Crystal	Space group	Functional	Hole effective mass mh* [m0]
triclinic F17Sb3Sr4	P1, No. 1	ML-DFT (r2SCAN)	10
C32H30N2O8	P1	ML-r²SCAN+rVV10	10
orthorhombic BaCaCl16Ga4PaU	Ibam, No. 72	ML-r²SCAN+rVV10	28
trigonal CaCl6CsTl	P312, No. 149	ML-r²SCAN+rVV10	12
hexagonal BiNa2Rb4Sb	P-6m2, No. 187	ML-r²SCAN+rVV10	2.4
monoclinic BiFePa8Rb7Sb14	C2, No. 5	ML-r²SCAN+rVV10	8
monoclinic Al5LiO14Si2Ti	P2/c, No. 13	ML-DFT (r2SCAN)	6
Zn2Sn3MoPO9	Cmmm	ML-DFT (r2SCAN)	2.6
trigonal F6LiNiSr	P-31c, No. 163	ML-r²SCAN+U	17
triclinic Al2In4Se6Te3	P-1, No. 2	ML-r²SCAN+rVV10	1.3
Hg11H3Br7	C2	ML-DFT (r2SCAN)	1.5
triclinic B5LaO14Si3Zn	P-1, No. 2	ML-DFT (r2SCAN)	5
monoclinic As4Ba2CaH6O16	P21/c, No. 14	ML-DFT (r2SCAN)	20
rhombohedral As2FeNiZr2	R3m, No. 160	ML-DFT (r2SCAN)	1.4
triclinic C13H12N2O2	P1, No. 1	ML-DFT (r2SCAN)	9
rhombohedral B6Ba6CaO18Zr	R-3, No. 148	ML-r²SCAN+rVV10	10